Neural-network predictions for real and hypothetical materials

We ran ML-r2SCAN+SOC on BeCoSe4Si (space group Ama2, orthorhombic) and found that its r2SCAN gap with the coupling is 1.08 eV. We ran ML-r2SCAN+SOC on C16H16N2OSe (space group P-1, triclinic) and found that its r2SCAN gap with the coupling is 2.43 eV.